Surrogate-model predictions

estimated HSE run on 4H-silicon carbide, Pt_Si-Be_Si associate (remark: shallow levels aren't counted) finished: transition level ε(2-/3-) measured from the VBM = 2.32 eV
surrogate HSE run on hafnium dioxide (Pca2₁), Mn_Hf-Ca_Hf associate (remark: shallow levels aren't counted) finished: transition level ε(0/-) measured from the VBM = 1.25 eV
ML-predicted HSE run on cubic indium sesquioxide, V_O-Si_O associate (remark: shallow levels aren't counted) finished: transition level ε(6+/4+) measured from the VBM = 1.24 eV
ML-estimated HSE run on monoclinic gallia, Mo_Ga-Mg_Ga associate (remark: shallow levels aren't counted) finished: transition level ε(+/0) measured from the VBM = 2.45 eV
ML-predicted HSE run on corundum (aluminium oxide), S_O-Fe_Al associate (remark: shallow levels aren't counted) finished: transition level ε(+/0) measured from the VBM = 2.02 eV
ML-estimated HSE run on α-quartz SiO2 (P3221), Lu on Si's site next to interstitial Cr (remark: shallow levels aren't counted) finished: transition level ε(0/-) measured from the VBM = 5.82 eV
ML-predicted HSE run on wurtzite gallium(III) nitride, V_N-La_Ga associate (remark: shallow levels aren't counted) finished: transition level ε(2+/+) measured from the VBM = 0.65 eV
estimated HSE run on β-silicon nitride, Ti_Si-S_N associate (remark: shallow levels aren't counted) finished: transition level ε(+/0) measured from the VBM = 2.6 eV
ML-HSE run on tungstenite (tungsten disulphide) (P6₃/mmc), Niᵢ-Zn_W associate (remark: shallow levels aren't counted) finished: transition level ε(-/2-) measured from the VBM = 0.82 eV
surrogate HSE run on diamond cubic silicon (Fd-3m), F_Si-Au_Si associate (remark: shallow levels aren't counted) finished: transition level ε(2+/+) measured from the VBM = 0.34 eV
surrogate HSE run on α-quartz germanium oxide (P3₁21), P_Ge-Ba_Ge associate (remark: shallow levels aren't counted) finished: transition level ε(+/0) measured from the VBM = 1.8 eV
estimated HSE run on wurtzite aluminum nitride, Oᵢ-O_N associate (remark: shallow levels aren't counted) finished: transition level ε(+/-) measured from the VBM = 2.04 eV